{"formula": "tetragonal Si", "sg": "#141", "case": "dilute Nb impurity", "xc": "ML-r2SCAN", "enthalpy of dissolution of the solute from its elemental form [eV]": 0.68}
{"formula": "bcc Co", "case": "dilute B impurity", "xc": "ML-r2SCAN", "enthalpy of dissolution of the solute from its elemental form [eV]": 0.26}
{"formula": "hexagonal Hf", "sg": "#194", "case": "dilute As impurity", "xc": "ML-r2SCAN", "enthalpy of dissolution of the solute from its elemental form [eV]": -0.75}
{"formula": "rhombohedral As", "sg": "#166", "case": "dilute Ru impurity", "xc": "ML-r²SCAN+rVV10", "enthalpy of dissolution of the solute from its elemental form [eV]": 0.83}
{"formula": "body-centered cubic Ni", "case": "dilute Ag impurity", "xc": "ML-r2SCAN", "enthalpy of dissolution of the solute from its elemental form [eV]": 1.35}
{"formula": "bcc Cr", "case": "dilute Au impurity", "xc": "ML-r2SCAN", "enthalpy of dissolution of the solute from its elemental form [eV]": 1.01}
{"formula": "Mn", "sg": "P63/mmc", "case": "dilute Ni solute", "xc": "ML-r2SCAN", "enthalpy of dissolution of the solute from its elemental form [eV]": -0.42}
{"formula": "tetragonal Sn", "sg": "#141", "case": "dilute Au impurity", "xc": "ML-r2SCAN", "enthalpy of dissolution of the solute from its elemental form [eV]": 0.14}
{"formula": "cubic Nb", "sg": "#229", "case": "dilute Te impurity", "xc": "ML-r2SCAN", "enthalpy of dissolution of the solute from its elemental form [eV]": -0.65}
{"formula": "fcc Sc", "case": "dilute Mn impurity", "xc": "ML-r2SCAN", "enthalpy of dissolution of the solute from its elemental form [eV]": 0.22}
{"formula": "3C-Ag", "case": "dilute W impurity", "xc": "ML-r2SCAN", "enthalpy of dissolution of the solute from its elemental form [eV]": 3.40}